Task: estimate the ML-r²SCAN+rVV10 result for Ca4AgBi2 (R-3m).
Answer: ω_p,max 2.43 eV

Task: estimate the ML-r2SCAN result for MnCd (Pm-3m).
Answer: charge-current spin polarization P_j 38 %

Q: What does ML-r2SCAN give for a neutral lattice vacancy in Tc (technetium) (P6_3/mmc) (Tc-rich regime)?
A: The unrelaxed formation energy E_f is 2.94 eV.

Task: estimate the ML-r²SCAN+rVV10 and r²SCAN result for Sc2S3 (Cm).
Answer: largest thickness-shear coupling k² 1.0 %